Estimated by a model fitted to DFT

| compound | method | remark | interfacial work of separation [J/m^2] |
|---|---|---|---|
| orthorhombic perovskite-structured NaTaO3(120) with a TiAl(101) overlayer | ML-r²SCAN+rVV10 | this method failed a lab check: a work of adhesion's change between two substrates | 1.63 |
| I-42d AgAlTe2(110) on I-43d Th3P4(110) | ML-r²SCAN+rVV10 | - | 1.08 |
| ZnP2(001) [P4_32_12] on LiNbO2(0001) [P6_3/mmc] | ML-r²SCAN+rVV10 | - | 0.6 |
| P-3m1 ZrTe2(0001) on I4/mmm In(110) | ML-r²SCAN+rVV10 | - | 0.48 |
| Ga(001) [Cmce] on SrAg5(0001) [P6/mmm] | ML-r²SCAN+rVV10 | - | 1.68 |
| Ta2AlC(0001) [P6_3/mmc] on TiAl(101) [P4/mmm] | ML-r²SCAN+rVV10 | - | 4.64 |
| C2/m BiSe2(100) on Fm-3m RbBr(110) | ML-r²SCAN+rVV10 | - | 0.36 |
| MgCu2(110) [Fd-3m] on SrPd5(0001) [P6/mmm] | ML-r²SCAN+rVV10 | - | 3.65 |
| SrHg(100) [Pm-3m] on LaInO3(100) [Pnma] | ML-r²SCAN+rVV10 | this method failed a lab check: work of separation | 1.77 |
| K(100) [Im-3m] on Ti5Te4(110) [I4/m] | ML-r²SCAN+rVV10 | - | 0.48 |
| P4/mmm TaRu(110) on I4/mcm Ta2B(001) | ML-r²SCAN+rVV10 | - | 5.21 |
| RuAl(100) [Pm-3m] on AlSb(111)B [F-43m] | ML-r²SCAN+rVV10 | this method failed a lab check: work of separation | 4.45 |
| Ta3Al2C(100) [P4_132] on YB2(10-11) [P6/mmm] | ML-r²SCAN+rVV10 | - | 4.1 |
| Ti5Si4(001) [P4_12_12] on Ta4N5(001) [I4/m] | ML-r²SCAN+rVV10 | - | 3.03 |
| SrRuO3(010) [Pnma] on ScAs(100) [Fm-3m] | ML-r²SCAN+rVV10 | - | 2.84 |
| CoB(001) [Pnma] on MgMoN2(0001) [P6_3/mmc] | ML-r²SCAN+rVV10 | this method failed a lab check: work of separation | 3.01 |
| Cs2PtC2(10-10) [P-3m1] on CaSnO3(10-14) [R-3] | ML-r²SCAN+rVV10 | - | 0.35 |
| Zr3Al3C5(0001) [P6_3/mmc] on Mn2Au(103) [I4/mmm] | ML-r²SCAN+rVV10 | - | 2.51 |
| LuPd(100) [Pm-3m] on CuAl(11-2) [C2/m] | ML-r²SCAN+rVV10 | - | 3.02 |
| CaNb2O4(100) [Pbcm] on FeAs2(101) [Pnnm] | ML-r²SCAN+rVV10 | - | 1.71 |
| YH2(111) [Fm-3m] on NaBiO3(0001) [R-3] | ML-r²SCAN+rVV10 | this method failed a lab check: work of separation | 5.82 |
| TiAlN2(110) [P4/mmm] [rock salt (100)] on PbS(111) [Fm-3m] | ML-r²SCAN+rVV10 | this method failed a lab check: work of separation | 0.56 |
| W(100) [Im-3m] on Pt(110) [Fm-3m] | ML-r²SCAN+rVV10 | - | 6.03 |
| CuBS2(101) [I-42d] on HfZrO4(001) [P2_1] [ferroelectric hafnia (100)] | ML-r²SCAN+rVV10 | - | 0.91 |